ML estimates.

yttrium indium oxide [P63/mmc, No. 194] by ML-hybrid DFT (HSE06) -> electronic permittivity 3.76
GeAsSe [Pnna] by ML-DFT (r2SCAN) -> electronic permittivity 8.6
magnesium zinc sulfide (Mg2ZnS3) [Fdd2, No. 43] by ML-hybrid DFT (HSE06) -> electronic permittivity 4.18
CaS2O7 [P-1] by ML-hybrid DFT (HSE06) -> electronic permittivity 2.10